According to ML-r2SCAN shifted to the HSE06 gap, CdNbSbO6 (P312) has an E_onset (direct absorption, α = 10/μm) of 4.85 eV.
According to ML-r2SCAN+U shifted to the HSE06 gap, LaNiO9P2V (No. 62) has an E_onset (direct absorption, α = 10/μm) of 4.85 eV.
At the ML-r2SCAN shifted to the HSE06 gap level, O5PPa (No. 135) shows an E_onset (direct absorption, α = 10/μm) of 5.49 eV.
At the ML-r2SCAN shifted to the HSE06 gap level, As2CaO8Th (No. 82) shows an E_onset (direct absorption, α = 10/μm) of 6.60 eV.
According to ML-r2SCAN+rVV10 shifted to the HSE06 gap, C5H5N3OS (No. 14) has an E_onset (direct absorption, α = 10/μm) of 4.18 eV.
At the ML-r2SCAN+rVV10 shifted to the HSE06 gap level, Br6Ge2Sr (No. 12) shows an E_onset (direct absorption, α = 10/μm) of 3.87 eV.
At the ML-r2SCAN+rVV10 shifted to the HSE06 gap level, Cl6InK2Tl3 (No. 12) shows an E_onset (direct absorption, α = 10/μm) of 3.87 eV.
At the ML-r2SCAN shifted to the HSE06 gap level, Ga4S6Se2SmSn (No. 2) shows an E_onset (direct absorption, α = 10/μm) of 3.10 eV.